Surrogate-model predictions

compound, theory, remark, result
P21/c Pd7Se2 (001) deposited on R-3m NaYS2 (10-14), surrogate r²SCAN+rVV10, this method failed a lab check: work of separation, interface separation energy 1.26 J m-2
P6/mmm NbB2(10-11) on F-43m YNiSb(100), surrogate r²SCAN+rVV10, this method failed a lab check: work of separation, interface separation energy 2.41 J m-2
film of Sr (111) on fluorite-structured BaF2 (110), surrogate r²SCAN+rVV10, this method failed a lab check: a work of adhesion's change between two substrates, work of interfacial separation per unit area 0.49 J m-2
R-3m PtTe (0001) deposited on P-1 Bi4O7 (010), surrogate r²SCAN+rVV10, this method failed a lab check: work of separation, interface separation energy 0.33 J m-2
Pnnm Zr2Se (110) deposited on Fm-3m Ac (111), surrogate r²SCAN+rVV10, -, interface separation energy 1.95 J m-2
Pm-3m LaMg(100) on Pm-3m SrTiO3(110), surrogate r²SCAN+rVV10, this method failed a lab check: work of separation, interface separation energy 1.73 J m-2
Fm-3m LiBr (110) deposited on I-42d AgAlS2 (101), surrogate r²SCAN+rVV10, -, interface separation energy 0.41 J m-2
I4/mcm Hf2Si (211) deposited on Fm-3m CdO (100), surrogate r²SCAN+rVV10, this method failed a lab check: work of separation, interface separation energy 3.1 J m-2
P63/mmc CrSb (0001) deposited on Pmmn CuTe (001), surrogate r²SCAN+rVV10, -, interface separation energy 1.39 J m-2
Im-3m Fe (110) deposited on I4/mmm In (110), surrogate r²SCAN+rVV10, -, interface separation energy 2.44 J m-2
P63/mmc V2GaC (0001) deposited on Pm-3m YAg (111), surrogate r²SCAN+rVV10, -, interface separation energy 3.1 J m-2
P63/mmc PtSn (10-11) deposited on P63/mmc Al5C3N (0001), surrogate r²SCAN+rVV10, this method failed a lab check: work of separation, interface separation energy 1.68 J m-2